Machine-learning estimates, not calculations

Pt<sub>2</sub>Si(100) [I4/mmm]/TaO<sub>2</sub>(101) [P4<sub>2</sub>/mnm] interface
functional: ML-r2SCAN+rVV10
work of separation: 2.1 J/m²